Estimates, from a fitted model

Each compound, then its ML-estimated band gap E_g [eV]
BeGeLi2S4: 3.49
MgZn4S5: 3.85
Ba2.99Ca0.01In2P4 (C2/c): 1.32
Al3SbO7: 5.79
NaFe0.96Co0.04O2: 2.37
PrBe3P3: 0.45
Ca0.95Sr0.05O: 6.74
CuAsO2: 2.50
Er3BiTe3I6: 1.37
BaCeN2 (R-3m): 1.60
Sr2Sb2Se2.4S0.6O2: 1.66
RbOH0.97Na0.03: 4.98
CsInGeO4: 4.12
Bi2O1.39Te1.61: 0.29
Sc2ZnO4: 5.06
NiYTeH: 0.79